ML estimates for known or invented materials (not calculations):

| Formula | Symmetry | Theory | Total (electronic + ionic) dielectric constant |
|---|---|---|---|
| MgSnAs₂ | P4₂cm | ML-HSEsol | 11.2 |
| C₁₂H₈CaN₂O₆ | P2₁/c | ML-r2SCAN meta-GGA | 4.89 |
| In₂Ga₆GeSb₅Se₈ | P-1 | ML-r2SCAN meta-GGA | 12.3 |
| Sr₂GeO₃ | P3 | ML-r2SCAN+U, with HSE06's ε∞ | 11.5 |